Compound	Symmetry	System	Functional	Result
cubic iridium (Ir)	Fm-3m	single barium impurity atom	ML-r²SCAN	heat of solution from its element 5.51 eV
cubic ScRhBaH6	F-43m	-	ML-HSE	predicted band gap 1.24 eV
cubic Os4LaP12	Im-3	one osmium and one phosphorus atom with their lattice sites swapped, charge: 0	ML-r²SCAN	energy to exchange two nearby atoms 4.28 eV
orthorhombic Rh5MnHf6	Immm	(0 1 1) surface plane	ML-r²SCAN	adsorption energy of CO by r2SCAN -2.40 eV